About these data: all values are estimated by a machine-learned model of the named method and are neither calculated nor measured. Some random noise has been added.

In the case of a film of Rh(111) on LiGaO2(010) (β-NaFeO2 structure) with 0.69 ML of Si at the interface (remark: this method failed a lab check: a work of adhesion's change between two substrates), the relaxed separation work from ML-predicted r2SCAN+rVV10 is 1.7 J/m².
The ML-predicted r2SCAN functional places the segregation energy (minimum dopant energy over interface sites minus its energy within the semiconductor) for one Se atom in place of a host Si atom at the buried interface of Pb-covered Si(111) (remark: an idealized interface) at -2.2 eV.
For reference, the ML-predicted r2SCAN relaxed separation energy per unit area for Mo(110) in contact with NaCl(110) (rock salt structure) across an interface containing 4.6 atoms of P per square nanometre (remark: not checked against measurements) is 0.3 J/m2.
For the relaxed interfacial work of separation of the Bi(0001)/C49-type TiSi2(010) interface after the addition of Cl at a dose of 1.2e15 cm^-2 (remark: this method has passed no lab check, and failed one on pairs that react), ML-predicted r2SCAN+rVV10 yields 0.6 J/m².
In ML-predicted HSE06, the binding energy (energy released when two neutral defects form a neutral pair) associated with an added Fe atom on top of the layer and the W_Mo substitutional defect side by side in monolayer MoS2 is about 1.7 eV.
Applied to a pair of adjacent defects in SiGe comprising the C_Si substitutional defect and the O interstitial, ML-predicted HSE06 gives the neutral-pair binding energy as 0.4 eV.
The ML-predicted r2SCAN+rVV10 prediction for the impurity-modified work of separation of the Ba(110)/B-ended aluminium diboride-type VB2(0001) stack with 9.0 C atoms per square nanometre between the layers (remark: this method has passed no lab check, and failed one on pairs that react) is 1.91 J/m².
For the defect in silicon made by adding interstitial Zn to a dopant-vacancy complex of composition Al2V (remark: all defects neutral), the stepwise interstitial binding energy at the ML-predicted HSE06 level of theory is 3.38 eV.
The defect-defect binding energy for the Nb interstitial and Zr at a site normally held by Si in adjacent positions in the SiC (P63mc) lattice (remark: all defects neutral), according to ML-predicted HSE06, is 1.1 eV.
We report the ML-predicted r2SCAN solute segregation energy (energy with the dopant at its preferred interface site less that with it in the semiconductor) for one Te atom in place of a host Si atom at an interface site in the YGa6/Si(111) stack (remark: an idealized interface) as -2.1 eV.
Here the minimum segregation energy (interface minus semiconductor interior, at the most favourable site) for an interface between amorphous TaYO4 and Si(001) containing an extra Zr atom between lattice sites (remark: an idealized interface; a learned potential made the glass) is given by ML-predicted r2SCAN as -1.3 eV.
For interstitial Co in the interfacial region of CoSi2/Si(110) (remark: an idealized interface), the segregation energy per dopant atom expected from ML-predicted r2SCAN is -1.8 eV.
The ML-predicted r2SCAN energy of segregation (dopant at the optimal interface site minus dopant in the semiconductor) for an extra Co atom between lattice sites where PdCu3 (relaxed from COD 5910109) meets SiGe(110) (remark: an idealized interface) is about -1.98 eV.
With ML-predicted r2SCAN, the best-site segregation energy (interface minus semiconductor interior) for substitutional Bi at an interface site in the Eu/Si(001) stack (remark: an idealized interface) is -1.5 eV.
For the C_O substitutional defect directly beside a single Ru interstitial in ZnO, the binding energy (neutral pair relative to its separate neutral parts, positive if bound) at the ML-predicted HSE06 level of theory is 4.3 eV.
The attachment energy (one extra neutral interstitial joining a neutral cluster, positive if bound) for one N atom in an interstitial position bound to a dopant-vacancy complex of composition In3V in Si, according to ML-predicted HSE06, is 3.39 eV.
